Machine-learning estimates, not calculations

Compound; Functional; Remark; Work of separation [J/m2]
P63/mcm Mn5Ge3(10-10) on Pm-3m YAg(100); surrogate r²SCAN+rVV10; -; 2.81
HoS (100) (Fm3̄m)/NbB₂ (112̄0) (P6/mmm); surrogate r²SCAN+rVV10; -; 2.05
ZrSiS (001) (P4/nmm)/LiRhO₂ (101̄4) (R3̄m); surrogate r²SCAN+rVV10; this method failed a lab check: work of separation; 0.81
CaMg₂Sb₂ (0001) (P3̄m1)/CdCl₂ (0001) (R3̄m); surrogate r²SCAN+rVV10; -; 0.28
AgCoO₂ (101̄0) (P6₃/mmc)/AlSb (110) (F4̄3m); surrogate r²SCAN+rVV10; -; 1.45
NbN (100) (Fm3̄m)/V₃Si (100) (Pm3̄n); surrogate r²SCAN+rVV10; -; 3.09
P-4m2 AlInAs2(001) [zincblende (100)] on Fm-3m LaP(100); surrogate r²SCAN+rVV10; -; 1.11
ZrS (001) (P4/nmm)/As₂Te₃ (201) (C2/m); surrogate r²SCAN+rVV10; this method failed a lab check: work of separation; 0.46